Approximate values from a learned model for materials that may not exist (not simulated directly):

When the Cu(110)–single-layer arsenene interface is calculated with ML-r2SCAN+rVV10, the ideal work of separation (unrelaxed) is 1.26 J m-2. We ran ML-r2SCAN+rVV10 on the CoSi2(110)–single-layer ZrS2 interface and found that its ideal work of separation (unrelaxed) is 0.78 J m-2. We ran ML-r2SCAN+rVV10 on the Pd(111)–single-layer PtSe2 interface and found that its ideal work of separation (unrelaxed) is 1.69 J m-2. We ran ML-r2SCAN+rVV10 on the Ti2CCl2–single-layer WSe2 interface and found that its ideal work of separation (unrelaxed) is 0.29 J m-2. We ran ML-r2SCAN+rVV10 on the TiSe2–single-layer WS2 interface and found that its ideal work of separation (unrelaxed) is 0.28 J m-2. When the HfN(100)–single-layer BiOBr interface is calculated with ML-r2SCAN+rVV10, the ideal work of separation (unrelaxed) is 0.97 J m-2. We ran ML-r2SCAN+rVV10 on monolayer GaS on Ag(100) and found that its ideal work of separation (unrelaxed) is 0.47 J m-2. We ran ML-r2SCAN+rVV10 on the TiS2–single-layer Bi2Te3 interface and found that its ideal work of separation (unrelaxed) is 0.26 J m-2. We ran ML-r2SCAN+rVV10 on the CoSi2(111)–single-layer phosphorene interface and found that its ideal work of separation (unrelaxed) is 1.28 J m-2. We ran ML-r2SCAN+rVV10 on the In(001)–single-layer MoS2 interface and found that its ideal work of separation (unrelaxed) is 0.43 J m-2. We ran ML-r2SCAN+rVV10 on monolayer GaS on Rh(111) and found that its ideal work of separation (unrelaxed) is 1.23 J m-2. We ran ML-r2SCAN+rVV10 on the Co(0001)–single-layer α-In2Se3 (octahedral In down) interface and found that its ideal work of separation (unrelaxed) is 2.21 J m-2. We ran ML-r2SCAN+rVV10 on the RhTe2–single-layer ZrS3 interface and found that its ideal work of separation (unrelaxed) is 0.28 J m-2. We ran ML-r2SCAN+rVV10 on the NiAl(110)–single-layer MoTe2 interface and found that its ideal work of separation (unrelaxed) is 0.78 J m-2. We ran ML-r2SCAN+rVV10 on the VTe2–single-layer HfSe2 interface and found that its ideal work of separation (unrelaxed) is 0.27 J m-2. When the Zn(10-10)–single-layer MoS2 interface is calculated with ML-r2SCAN+rVV10, the ideal work of separation (unrelaxed) is 0.43 J m-2. We ran ML-r2SCAN+rVV10 on monolayer MoSSe (Se side down) on RhTe2 and found that its ideal work of separation (unrelaxed) is 0.32 J m-2. We ran ML-r2SCAN+rVV10 on monolayer Sb2Te3 on TiTe2 and found that its ideal work of separation (unrelaxed) is 0.26 J m-2. We ran ML-r2SCAN+rVV10 on monolayer TiS3 on Au(111) and found that its ideal work of separation (unrelaxed) is 0.64 J m-2. We ran ML-r2SCAN+rVV10 on the CoSi2(111)–single-layer Sb2Te3 interface and found that its ideal work of separation (unrelaxed) is 0.66 J m-2. We ran ML-r2SCAN+rVV10 on the ZrSiSe–single-layer SnO interface and found that its ideal work of separation (unrelaxed) is 0.34 J m-2. When the In(101)–single-layer MoTe2 interface is calculated with ML-r2SCAN+rVV10, the ideal work of separation (unrelaxed) is 0.45 J m-2. When the Al(100)–single-layer SnO interface is calculated with ML-r2SCAN+rVV10, the ideal work of separation (unrelaxed) is 0.51 J m-2. When the Tl(10-10)–single-layer arsenene interface is calculated with ML-r2SCAN+rVV10, the ideal work of separation (unrelaxed) is 0.42 J m-2. When the Co(0001)–single-layer antimonene interface is calculated with ML-r2SCAN+rVV10, the ideal work of separation (unrelaxed) is 1.45 J m-2. We ran ML-r2SCAN+rVV10 on monolayer WSe2 on MoSi2(110) and found that its ideal work of separation (unrelaxed) is 0.63 J m-2. When the RuAl(110)–single-layer ZrS2 interface is calculated with ML-r2SCAN+rVV10, the ideal work of separation (unrelaxed) is 1.99 J m-2. When the MoSi2(110)–single-layer MoSSe (Se side down) interface is calculated with ML-r2SCAN+rVV10, the ideal work of separation (unrelaxed) is 0.77 J m-2. When monolayer SnSe on Ni(100) is calculated with ML-r2SCAN+rVV10, the ideal work of separation (unrelaxed) is 2.90 J m-2. We ran ML-r2SCAN+rVV10 on monolayer Bi2Se3 on ZrSiTe and found that its ideal work of separation (unrelaxed) is 0.26 J m-2. We ran ML-r2SCAN+rVV10 on monolayer WSSe (Se side down) on Ru(10-11) and found that its ideal work of separation (unrelaxed) is 1.33 J m-2. When the Cu(100)–single-layer WSi2N4 interface is calculated with ML-r2SCAN+rVV10, the ideal work of separation (unrelaxed) is 0.48 J m-2.